Machine-learning estimates, not calculations

When fcc Cu(111) on a γ′-Cu3Al(021) substrate is calculated with surrogate r2SCAN+rVV10, the separation work is 3.43 J m⁻². When Cmcm HfSi2(010) on P42/mnm Ti2N(111) is calculated with surrogate r2SCAN+rVV10, the separation work is 4.21 J m⁻². We ran surrogate r2SCAN+rVV10 on hexagonal Ho(10-10) on a tetragonal HfH2(112) substrate and found that its separation work is 2.67 J m⁻². We ran surrogate r2SCAN+rVV10 on hexagonal PtSn(10-11) on a SnSe(100) (Pnma) substrate (remark: this method failed a lab check: work of separation) and found that its separation work is 1.21 J m⁻². When C15 YRh2(100) on an orthorhombic CaTiO3(010) substrate is calculated with surrogate r2SCAN+rVV10 (remark: this method failed a lab check: work of separation), the separation work is 2.21 J m⁻². We ran surrogate r2SCAN+rVV10 on tetragonal MgSiAs2(110) on a trigonal MgBr2(0001) substrate and found that its separation work is 0.16 J m⁻². When rhombohedral Sb2Te2Se(0001) on a trigonal CaO2H2(0001) substrate is calculated with surrogate r2SCAN+rVV10, the separation work is 0.22 J m⁻². We ran surrogate r2SCAN+rVV10 on cubic LaMg(111) on a tetragonal CrO2(110) substrate and found that its separation work is 3.45 J m⁻². We ran surrogate r2SCAN+rVV10 on fcc Cu(100) on an orthorhombic ScGe2(021) substrate and found that its separation work is 2.83 J m⁻². When WC-type ZrTe(11-20) on a cubic Nb3Sn(111) substrate is calculated with surrogate r2SCAN+rVV10, the separation work is 2.63 J m⁻². When monoclinic TiS3(001) on an orthorhombic antiperovskite Sr3SiO(100) substrate is calculated with surrogate r2SCAN+rVV10, the separation work is 1.35 J m⁻². We ran surrogate r2SCAN+rVV10 on orthorhombic Pt3Ge2(100) on a hexagonal Zn(0001) substrate and found that its separation work is 2.68 J m⁻².